Approximate values: calculated results with some random noise added.

Modelling In0.8125Al0.1875As0.625P0.375/In0.375Ga0.625As on InP(001) with approximate HSE06 with spin–orbit coupling, one finds that the CBO (second layer − the first layer) is -0.4 eV.
This section concerns monolayer HfS2 on Pb(111), whose rigid work of separation in approximate r2SCAN+rVV10 is about 0.73 J/m^2.
The approximate r2SCAN (VASP, on a learned potential's structure, coarse mesh) prediction for the segregation energy normalized by the number of defects of Rh Σ11(113) GB + P_Rh at the loose site is about -1.18 eV.
For Ag migration by the interstitial mechanism in BeO (P63mc, wurtzite, charge 0, unpaired electrons: 1), the migration energy barrier Em parallel to the (0 0 1) plane expected from approximate DFT (r2SCAN) is about 1.6 eV.
Within the approximate dielectric-dependent hybrid with spin–orbit coupling approximation, the CBO (second layer − the first layer) for β-Al1.25In0.5Ga0.25O3/β-In0.25Ga1.75O3 on β-In0.25Ga1.75O3(−201) takes the value -0.89 eV.
With exchange and correlation described by approximate r2SCAN+rVV10 with HSE06 band edges, the VBO (bottom layer − the top layer) for LaOCl on ZnPS3 (remark: this method failed a lab check: barrier for holes) is about 1.40 eV.
The short answer is that the approximate hybrid DFT (HSE06) (-1/+1) CTL above the VBM for a pair made of an indium vacancy defect and antisite gallium on the zinc sublattice in indium gallium zinc oxide (P2/m, #10, ordered mixed crystal) (remark: the host may rearrange around Ga_Zn–v_In(+1); Ga_Zn–v_In can rearrange into a lower defect) is 1.0 eV.
Method: approximate r2SCAN+rVV10 with HSE06 band edges; property: CBO (top layer − the bottom layer); structure: the 2D heterostructure SrFI/InSe; value: about 2.65 eV.
The pair binding energy for (v_Ca-v_Ca)′′′′ formed from v_Ca′′ + v_Ca′′ (isolated defects minus complex) for a pair made of a calcium vacancy defect and a calcium vacancy defect in calcium difluoride (Fm-3m, #225) (remark: v_Ca–v_Ca(-4) may not be converged), according to approximate PBE0, is -2.62 eV.
If approximate HSE06 with spin–orbit coupling is used for the In-for-Ge substitution at site 3 in plane 1 of the a-Ti₀.₃₃(Si,Ge)0.67-on-Si₀.₅Ge₀.₅ contact (coordination 2 Ti + 1 Ge + 2 Si, sample 3), the resulting ΦBn shift is about 0.27 eV.
The table lists the approximate hybrid DFT (HSE06) 3D migration barrier for sodium interstitial migration in indium monophosphide (q=+1) as about 0.62 eV.
Method: approximate hybrid DFT (HSE06); property: metastable (-2/-1) CTL below the CBM; structure: a pair made of an interstitial fluorine atom and scandium replacing zirconium in baddeleyite (zirconium(IV) oxide) (remark: Sc_Zr–F_i can rearrange into a lower defect); value: about 3.80 eV.
We consider S for Ge in plane 1 (site 1, with 1 Ti and 4 Ge as neighbours) at a contact of amorphous Ti0.50Ge0.50 on Ge, sample 1, for which the approximate r2SCAN (VASP, relaxed) ΦBn shift is about -0.11 eV.
We report the approximate r2SCAN+rVV10 work of separation for the trigonal La₂O₂Se(0001)/orthorhombic MgTe₂O₅(010) interface as about 1.10 J/m^2.
The predicted ΔE_seg (bulk reference) for silicon contacted by amorphous Mo₀.₃₃Si₀.₆₇ (sample 4) with In in place of Si at site 1 of plane 4 (4 neighboring Si atoms), using approximate r2SCAN (VASP, relaxed, spin orbit: False), is about -0.30 eV.
